Compound & Symmetry & Theory & Absorption cross section per particle volume (C$_{abs}$/V) for a small sphere immersed in water, 700 to 1350 nm [μm²/μm³] \\
\hline
Cr$_3$Nb & Cmmm & ML-r²SCAN & 3.71 \\
Mo$_2$Mn$_2$ZnAl$_2$B$_2$ & Cmmm & ML-r²SCAN & 4.47 \\